Output of a DFT surrogate for materials that may not exist:

O vacancy diffusion in Zn₃DyBa₉Sb₃O₉ in No. 99 (path: the easiest) was studied in ML-r2SCAN on a learned potential's paths, where its barrier height for migration equals 1.18 eV.

Within ML-DFT (r2SCAN), GaPrCsH₅ in No. 36 is found to have a bulk modulus of 23.1 GPa.

Yb on AlGaN2(000-1) was studied in ML-r2SCAN with HSE06 band edges (remark: this method failed a lab check), where its electron injection barrier equals 1.73 eV.

Within ML-r2SCAN+rVV10 with HSE06 band edges, a film of orthorhombic AlTaO₄(010) on cubic GeTe(110) is found to have a valence band discontinuity ΔEv (positive if higher in AlTaO₄) of -3.55 eV.

Within an ML model of a dielectric-dependent hybrid+SOC, LaScO3/LaYO3 on SrTiO3(001) (remark: this method failed a lab check) is found to have a conduction band discontinuity ΔEc (positive if higher in LaYO₃) of 0.59 eV.

FeAlNb₆CeSb₃ in No. 200 was studied in ML-DFT (r2SCAN), where its formation energy per atom equals -0.38 eV per atom.

CoNaSi₂ in No. 63 was studied in ML-DFT (r2SCAN), where its formation energy per atom equals -0.11 eV per atom.

the interface between a-Ta₀.₈Si₀.₂O₂.₄ and single-layer WSe₂ was studied in ML-r2SCAN with hybrid band edges (remark: a learned potential made the glass; this method failed a lab check), where its conduction band discontinuity ΔEc (positive if higher in Ta₀.₈Si₀.₂O₂.₄) equals 0.28 eV.